Rough figures, taken from calculations and perturbed at random.

The energy relative to the main interface site (in place of N, in the first atomic layer of AlN) for S in place of N at the interface of AlN on GaN(0001) (2.85×10¹⁴ per cm²), according to approximate r²SCAN, is about 0.4 eV.
The approximate r²SCAN number for the segregation energy (from the interior of Si0.75Ge0.25) of substitutional Ga on Ge or Si sites at the Si0.75Ge0.25/Si(110) interface (0.6×10¹⁴/cm²) (remark: the alloy is an ordered stand-in) is about 0.03 eV.
For the hole barrier from the lower sheet into the upper for the ZrS3/SnS2 vdW heterojunction (remark: this method failed a lab check: barrier for holes), the approximate r2SCAN+rVV10 with HSE06 band edges value is -0.88 eV.
Approximate r²SCAN segregation energy (from the interior of GaAs) for H as an interstitial at the interface of GaAs on Ge(001) (0.78×10¹⁴ per cm²) (remark: another sort of site lies lower): about -0.48 eV.
When a B–F defect pair (B_Ge–F_i) in diamond-cubic Ge (Fd-3m, No. 227) is treated with approximate HSE06, the binding energy (positive if they attract) (between neutral defects) is 1.16 eV.
Question: For TaNi2Ga deposited on 4H-SiC (000-1) (remark: this method failed its lab check), what is the hole barrier in approximate r2SCAN with HSE06 band edges? Answer: 2.60 eV.
System: a Mg–Y defect pair (Mg_Al–Y_Al) in sapphire (Al2O3); functional: approximate HSE06; binding energy (positive if they attract) (Mg_Al(-1) + Y_Al(0) → Mg_Al–Y_Al(-1)): 0.3 eV.
Density functional theory with approximate r2SCAN+rVV10 with HSE06 band edges puts the valence offset (film less substrate) for Cu2ZnGeTe4 (001) on ScF3 (100) at about 6.55 eV.
Next is a Ga–Ge defect pair (Ga_Al–Ge_Al) in wurtzite AlN, where approximate r²SCAN puts the lowest energy found relative to the nearest pair (charge +1, 4.37 Å apart) at 0.0 eV.
Property: metastable transition level above valence band (+2/+1); system: a Mg–vacancy defect pair (Mg_Zr–V_O) in monoclinic ZrO2 (remark: the host may rearrange around Mg_Zr–v_O(+2)); approximate HSE06 value: 1.34 eV.
For Ta migration by the interstitial mechanism in SiC (P63mc, 4H, charge 0, unpaired electrons: 1), the migration barrier (within the (0 0 1) plane) at the approximate r²SCAN level of theory is 2.5 eV.
The approximate r²SCAN prediction for the metastable transition level above valence band (-2/-3) of a F–vacancy defect pair (F_O–V_Zr) in HfZrO4 (Pc, No. 7, alloy with ordered site occupancy) (remark: F_O–v_Zr can rearrange into a lower defect) is 0.48 eV.
Evaluating the conduction offset (film less substrate) for RbAu (110) on InN (11-20) with approximate r2SCAN+rVV10 with HSE06 band edges gives about 0.8 eV.
If approximate r2SCAN+rVV10 with HSE06 band edges is used for WN (10-10) on top of CaB2O4 (001) (remark: this method failed a lab check: a barrier's change between two metals on one substrate), the resulting hole barrier is about 2.96 eV.
In this work, the conduction band offset (Si less Si0.75Ge0.25) for the interface of Si on Si0.75Ge0.25(001) (remark: the alloy is an ordered stand-in) at the approximate HSE06 level is about 0.0 eV.
If approximate PBE0 is used for an As–P defect pair (As_Si–P_Si) in alpha-quartz SiO2 (P3_221, No. 154) (remark: the host may rearrange around As_Si–P_Si(0); the host may rearrange around As_Si–P_Si(-2)), the resulting transition level above valence band (0/-2) is about 7.4 eV.
With the approximate r2SCAN+rVV10 functional, the work of separation for the Zr9S2 (101)/Ni2Si (001) interface works out to about 4.30 J/m².
The value we adopt for the approximate r2SCAN+rVV10 work of separation of the MoC (11-20)/A15 W (110) interface is 5.84 J/m².
